Estimates, from a fitted model

Columns: ML-estimated Debye θ [K]; ML-estimated bulk modulus [gigapascals]; ML-estimated mean atomic volume [Å³]; ML-estimated shear modulus [GPa]; ML-estimated heat of formation [eV/atom]
CuSbPbS₁.₀₆Se₁.₉₄ | 186 34.4 24.5 17.2 -0.35
Cd₃Pd | 210 86 18.67 26.7 -0.30
LaIn₇Cu₂ | 227 64 22.7 30.4 -0.29
Ir₀.₁₄₅Ce₀.₄₃₅Rh₀.₃₆Se₂ | 231 69 22.3 31.5 -1.02
LiGeB₃O₇ | 647 87 9.70 58 -2.50
TlSb₂ | 133 32.7 29.8 14.0 -0.03
Li₂Pb | 199 27.9 19.32 15.9 -0.36
InGd₆Co₂₁ | 282 121 14.83 48.8 -0.20
HoSbS | 259 78 23.4 40.4 -1.60
CaZnAsF | 349 66 17.76 34.1 -2.00
Pd₂SiSe₄ (Pnma, orthorhombic) | 176 28.0 23.3 13.3 -0.45
NdBiSSeO | 217 67 22.8 31.5 -1.80
EuAg6Sb2Se7 | 149 39.5 24.2 13.0 -0.43
SrPtAs3 | 249 90 21.5 32.1 -0.76
Dy0.85Y0.15Cu4In | 313 108 15.48 53 -0.31
HoGe₂Ir₃ | 296 201 16.53 86 -0.68